| Crystal | Space group | Case | Theory | Ionization energy [eV] |
|---|---|---|---|---|
| monoclinic rubidium niobium oxide (RbNb2O6) | C2/m, No. 12 | (001) surface plane, from the bulk band edges | ML-r2SCAN+U | 5.05 |
| trigonal indium zirconium fluoride (In2ZrF6) | P-3m1, No. 164 | (0001) surface plane, from the bulk band edges | ML-r2SCAN | 4.99 |
| orthorhombic C5H3NI2(001) | Fmm2, No. 42 | from the bulk band edges | ML-r2SCAN | 5.59 |
| rhombohedral As2Te2S(0001) | R-3m, No. 166 | from the bulk band edges | ML-r2SCAN+rVV10 | 4.84 |
| monoclinic BaSr7Y4Ga4Se20(10-1) | P21/m, No. 11 | from the bulk band edges | ML-r2SCAN+rVV10 | 4.74 |
| monoclinic In5P8S5(30-1) | C2, No. 5 | from the bulk band edges | ML-r2SCAN+rVV10 | 5.51 |
| Mg2BeO3 | Cmc21 | (310) surface, from the bulk band edges | ML-HSE06 | 6.68 |
| orthorhombic lutetium aluminum oxide (LuAlO3) | Imma, No. 74 | (110) surface plane, from the bulk band edges | ML-r2SCAN | 6.71 |
| CuCr2GaS4 | I-42m | (001) surface, from the bulk band edges | ML-HSE06 | 6.09 |
| triclinic SrMg2TiAl2F16(110) | P-1, No. 2 | from the bulk band edges | ML-r2SCAN | 10.27 |
| monoclinic VO(PO4) | C2, No. 5 | (010) surface plane, from the bulk band edges | ML-r2SCAN | 8.64 |
| rhombohedral scandium aluminum oxide (ScAlO3) | R-3, No. 148 | (01-12) surface plane, from the bulk band edges | ML-HSE06 | 6.99 |
| triclinic RbNbO3(001) | - | from the bulk band edges | ML-HSE06 | 5.06 |
| orthorhombic lanthanum iridium oxide (LaIrO3) | Pbcm, No. 57 | (100) surface plane, from the bulk band edges | ML-r2SCAN | 3.82 |
| monoclinic magnesium cadmium oxide (Mg4CdO5) | P21/m, No. 11 | (010) surface plane, from the bulk band edges | ML-r2SCAN | 4.87 |
| orthorhombic lutetium indium sulfide (LuIn2S5) | P21212, No. 18 | (010) surface plane, from the bulk band edges | ML-r2SCAN+rVV10 | 6.28 |